Source of all values: a machine-learned model estimating the named method's output, not calculations or measurements. Some random noise has been added.

At the ML-predicted HSE06 level, the neutral complex binding energy for a single Ga atom replacing Cd and interstitial Nb on neighbouring sites in CdTe (F-43m) is 1.3 eV.
Checked the ML-predicted r2SCAN+rVV10 work of adhesion (energy per area to part the interface into relaxed surfaces, leaving the impurity where the energy is lower) for the Pt3Sn(111)/rock salt-type TiC(001) junction incorporating 9.3e14 atoms/cm² of H (remark: this method has passed no lab check, and failed one on pairs that react) and got 1.42 J/m2.
The ML-predicted r2SCAN+rVV10 number for the relaxed work of separation (impurity left on the energetically preferred surface) of In(101) on MgB2(10-11) (aluminium diboride structure) with a sheet density of 1.0e15 F atoms per cm² where the two meet (remark: this method has passed no lab check, and failed one on pairs that react) is about 0.5 J/m2.
Applied to C substituting for Si at the junction of RhSi and SiGe(001) (remark: an idealized interface), ML-predicted r2SCAN gives the segregation energy (final minus initial energy as the dopant leaves the semiconductor interior for the best interface site) as -1.12 eV.
The work of separation (relaxed separated slabs minus the joined interface, per unit area, with the impurity on its preferred side) for anti-CdI2-type Ta2C(01-11) coated with Ce(001), with an amount of F equivalent to 0.40 ML at the boundary (remark: this method has passed no lab check, and failed one on pairs that react), according to ML-predicted r2SCAN+rVV10, is 2.9 J/m².
Turning to the nearest-neighbour pair of substitutional La on the Ge site and one Ca atom in place of a host Ge atom in SiGe, ordered as zinc blende (the real alloy is random) (remark: all defects neutral), the ML-predicted HSE06 binding energy amounts to about 1.4 eV.
Based on ML-predicted HSE06, the neutral binding energy (referenced to the two isolated neutral defects, positive if pairing is favoured) for a defect pair in bixbyite Sc2O3 with the Ti_Sc substitutional defect next to a single O vacancy is estimated at -0.52 eV.
